# ML estimates for possibly hypothetical materials (not simulated directly)

Calculations on a CuZn(110) coating on α-MoB-structured MoB(110) with ML-r2SCAN+rVV10 (remark: this method failed a lab check) yield a work of separation (WoS) of 3.11 J m⁻².
Calculations on an InxGa1−xSb (x = 0.1875)/InP heterostructure (substrate: InP(001)) with ML-HSE06 with spin–orbit coupling (remark: this method failed a lab check) yield a valence band step from InP to In0.1875Ga0.8125Sb of 1.35 eV.
With ML-r²SCAN, we obtain for a neutral In-site vacancy (V_In) in Ir2Ga9In28Sc7Sr7 [Pmma] (under indium-rich conditions) a ΔEf of 0.42 eV.
Calculations on Zn0.1875Cd0.8125Se/In0.25Al0.75As on Zn0.575Cd0.425Se(001) with ML-HSE06 with spin–orbit coupling (remark: this method failed a lab check) yield a valence band step from In0.25Al0.75As to Zn0.1875Cd0.8125Se of -0.47 eV.